Machine-learning estimates, not calculations

* monoclinic zirconium(IV) oxide (space group P2$_{1}$/c, no. 14), complex of O-site N and Zr-site Re: ML-estimated HSE (remark: shallow levels aren't counted) double donor level (+2/+1) above E$_{v}$ 2.65 eV
* alpha-aluminum(III) oxide (space group R$\bar{3}$c, no. 167), complex of interstitial Li and interstitial N: estimated HSE (remark: shallow levels aren't counted) triple donor level (+3/+2) above E$_{v}$ 1.05 eV
* ZB gallium monoarsenide, complex of As-site F and Ga-site Fe: ML-estimated HSE (remark: shallow levels aren't counted) transition level (+1/−1) above E$_{v}$ 1.04 eV
* baddeleyite-type hafnium(IV) oxide, complex of Hf-site Lu and O-site P: surrogate HSE (remark: shallow levels aren't counted) double donor level (+2/+1) above E$_{v}$ 2.64 eV
* alpha-quartz silicon(IV) oxide (space group P3$_{2}$21, no. 154), complex of O-site F and interstitial K: ML-estimated HSE (remark: shallow levels aren't counted) transition level (+2/0) above E$_{v}$ 3.86 eV
* 4H-carborundum, complex of Si-site Al and C-site Ni: ML-predicted HSE (remark: shallow levels aren't counted) double acceptor level (−1/−2) above E$_{v}$ 2.57 eV
* hafnon (hafnium(IV) silicate), complex of Hf-site Ge and O-site S: surrogate HSE (remark: shallow levels aren't counted) transition level (0/−2) above E$_{v}$ 5.07 eV
* zinc-blende gallium(III) antimonide (space group F$\bar{4}$3m, no. 216), complex of a Sb vacancy and interstitial F: ML-predicted HSE (remark: shallow levels aren't counted) transition level (0/−2) above E$_{v}$ 0.67 eV
* beta-Si3N4 (space group P63/m), La on Si's site next to a vacancy of N: ML-HSE (remark: shallow levels aren't counted) acceptor level (0/−1) above E$_{v}$ 3.46 eV
* diamond-cubic germanium, complex of a substitutional Sb atom and interstitial Na: estimated HSE (remark: shallow levels aren't counted) transition level (+2/0) above E$_{v}$ 0.62 eV
* wurtzite AlN (space group P63mc), interstitial Ni next to interstitial Ni: estimated HSE (remark: shallow levels aren't counted) donor level (+1/0) above E$_{v}$ 2.64 eV
* MgO (space group Fm-3m), Sr on Mg's site next to Zn on Mg's site: ML-predicted HSE (remark: shallow levels aren't counted) acceptor level (0/−1) above E$_{v}$ 6.34 eV